README: all listed values are machine-learned estimates of what the stated method would give and should not be cited as calculations or measurements. Some random noise has been added.

Next is the interface between Mo (110) and Nb2O5 (111) (B-type pentoxide structure) containing O impurities at 3.0e14 cm⁻² (remark: this method failed a lab check: a work of adhesion's change between two substrates), where ML-predicted r2SCAN+rVV10 puts the relaxed separation work (lower of the values for leaving the impurity on the film or on the substrate) at about 1.3 J m-2.
The interfacial work of separation (both surfaces relaxed, impurity retained by the one that binds it more strongly) that ML-predicted r2SCAN+rVV10 assigns to Rh (001)/AlF3 (10-10) (rhombohedral trifluoride structure) with 12.5 atoms/nm² of Si between film and substrate (remark: this method failed a lab check: a work of adhesion's change between two substrates) is 0.31 J m-2.
Next is Sn (100) on ZnO (10-10) (wurtzite structure) with F at 1/3 monolayer coverage where the two meet (remark: not checked against measurements), where ML-predicted r2SCAN meta-GGA puts the impurity-modified work of separation at about 0.77 J m-2.
At the ML-predicted r2SCAN meta-GGA level, the film-substrate work of separation (including relaxation, with the impurity remaining on the surface where it is more stable) for the TiN (001)-on-NiGe (210) (MnP structure) interface carrying 1.1e15 atoms/cm² of O (remark: not checked against measurements) is 0.95 J m-2.
The ML-predicted r2SCAN meta-GGA work of separation after relaxation for Au (111) in contact with Y2SiO5 (-111) (X2 oxyorthosilicate structure) across an interface containing 0.18 ML of F (remark: not checked against measurements) is 0.7 J m-2.
Within ML-predicted r2SCAN meta-GGA, the work of separation (relaxed, with the impurity staying on whichever surface gives the lower energy) for W (110) bonded to ZrO2 (101) (tetragonal zirconia structure) with 5.9e14 O atoms per square centimetre in between (remark: not checked against measurements) comes to 1.1 J m-2.
When a layer of Cr (110) on a substrate of MgO (110) (rock salt structure) with 5.4 atoms/nm² of Cl sandwiched between them (remark: not checked against measurements) is treated with ML-predicted r2SCAN meta-GGA, the work of adhesion (energy per area to part the interface into relaxed surfaces, leaving the impurity where the energy is lower) is 0.1 J m-2.
For a film of Cr (110) on Si3N4 (10-10) (β-silicon nitride structure) with 13.6 atoms/nm² of Zr at the interface (remark: this method failed its lab check), the relaxed separation work expected from ML-predicted r2SCAN+rVV10 is about 3.3 J m-2.
